SiSeF₈ in P4̄2₁m, No. 113, carbon substitutional on silicon, in the growth that favours it most; ML-r2SCAN with HSE06 band edges (remark: further charges may be stable); E_form (E_F at midgap): 1.64 eV
BaAg₂SnSeS₃ in P1, No. 1, oxygen substitutional on selenium, in the growth that favours it most; ML-r2SCAN+rVV10 with HSE06 band edges (remark: further charges may be stable); E_form (E_F at midgap): 1.24 eV
Ag₈GeS₆ in Pna2₁, No. 33, niobium substitutional on germanium, in the growth that favours it most; ML-r2SCAN with HSE06 band edges (remark: further charges may be stable); E_form (E_F at midgap): 0.71 eV
Y₂Mo₄O₁₅ in P2₁/c, No. 14, hydrogen interstitial, in the growth that favours it most; ML-r2SCAN with HSE06 band edges (remark: further charges may be stable); E_form (E_F at midgap): -0.06 eV
chalcopyrite MgSnSb₂, vanadium substitutional on tin, in the growth that favours it most; ML-r2SCAN+rVV10 with HSE06 band edges (remark: further charges may be stable); E_form (E_F at midgap): 1.51 eV
PbSnO4 in Cmmm, Bi on Sn's site; an ML model of the study of a defect (r2SCAN, against HSE06's band edges) (remark: further charges may be stable); E_form (mid-gap Fermi level, growth conditions favoring the defect): 0.79 eV
BiCuTiO₄ in Pmc2₁, No. 26, bismuth antisite on the titanium site, in the growth that favours it most; ML-r2SCAN with HSE06 band edges (remark: further charges may be stable); E_form (E_F at midgap): 0.83 eV
Na₂ZnSnSe₄ in P4̄3m, No. 215, copper substitutional on zinc, in the growth that favours it most; ML-r2SCAN+rVV10 with HSE06 band edges (remark: further charges may be stable); E_form (E_F at midgap): 0.38 eV
BaHf₂O₅ in C2/m, No. 12, nitrogen substitutional on oxygen, in the growth that favours it most; ML-r2SCAN with HSE06 band edges (remark: further charges may be stable); E_form (E_F at midgap): 1.12 eV
α-trimagnesium diantimonide, tellurium substitutional on antimony, in the growth that favours it most; ML-r2SCAN+rVV10 with HSE06 band edges (remark: further charges may be stable); E_form (E_F at midgap): 0.14 eV
BiNbS₄ in I4₁/a, No. 88, niobium interstitial, in the growth that favours it most; ML-r2SCAN with HSE06 band edges (remark: further charges may be stable); E_form (E_F at midgap): 0.52 eV
Zn₂Si₂As₃P in C2, No. 5, aluminum substitutional on silicon, in the growth that favours it most; ML-r2SCAN with HSE06 band edges (remark: further charges may be stable); E_form (E_F at midgap): -0.14 eV
AsP₅ in Cm, No. 8, carbon substitutional on phosphorus, in the growth that favours it most; ML-r2SCAN+rVV10 with HSE06 band edges (remark: further charges may be stable); E_form (E_F at midgap): 1.85 eV
NdAlS₃ in Pnma, No. 62, nickel substitutional on aluminum; an ML model of the study of a defect (r2SCAN, against HSE06's band edges) (remark: further charges may be stable); E_form (mid-gap Fermi level, growth conditions favoring the defect): 0.40 eV
barium metaantimonate in P3̄1m, No. 162, nitrogen substitutional on oxygen, in the growth that favours it most; ML-r2SCAN with HSE06 band edges (remark: further charges may be stable); E_form (E_F at midgap): 3.48 eV
arsenic(II) sulfide in P2₁/c, No. 14, ruthenium substitutional on arsenic; an ML model of the study of a defect (r2SCAN+rVV10, against HSE06's band edges) (remark: further charges may be stable); E_form (mid-gap Fermi level, growth conditions favoring the defect): 2.85 eV